Surrogate-model predictions

formula  space group  case  method  result
4H-SiC  -  1NN complex of N at an interstitial site with one Al atom in place of a host Si atom  surrogate HSE06  fixed-charge binding energy for Al_Si(-1) + N_i(+1) → Al_Si–N_i(0) 1.03 eV
monoclinic ZrO2  -  Na on Zr's site next to Sc on Zr's site  ML-HSE06  neutral binding energy 0.82 eV
cubic Y2O3  Ia-3  Li interstitial and one La atom in place of a host Y atom on neighbouring sites  surrogate HSE06  binding energy (Fermi level at mid-gap) 0.01 eV
wurtzite ZnO  -  Ge on Zn's site next to interstitial F  estimated HSE06  association energy for Ge_Zn(+2) + F_i(-1) → Ge_Zn–F_i(+1) 1.1 eV